Estimates, from a fitted model

For each compound: ML-estimated formation enthalpy [eV/atom]; ML-estimated Debye temperature θ_D [kelvins]; ML-estimated thermal conductivity [W/(m K)]; ML-estimated shear modulus [GPa]; ML-estimated melting point [K]
Ag8TiTe6: -0.25 150 0.297 13.5 1065
Cl6HgK4: -1.8 160 0.68 7.4 736
S4Ta: -0.71 200 3.82 14.5 1012
terbium monobromide: -1.6 190 1.85 18.3 1420
S7Sm2Sn2: -1.4 290 1.01 33.6 1377
AlV: -0.26 540 43.7 73 1846
LiO2Tl: -1.3 300 3.91 35.5 1287
In2O7Sn2 (Fd-3m, cubic): -1.9 470 4.07 86 1880